Surrogate-model predictions

{"compound": "bcc Mo(110)/β-Ta2N(10-10) interface", "method": "ML-r2SCAN+rVV10", "W_sep [J/m2]": 4.37}
{"compound": "hexagonal Zr5Ge3(10-10)/hexagonal Hf(0001) interface", "method": "ML-r2SCAN+rVV10", "W_sep [J/m2]": 3.77}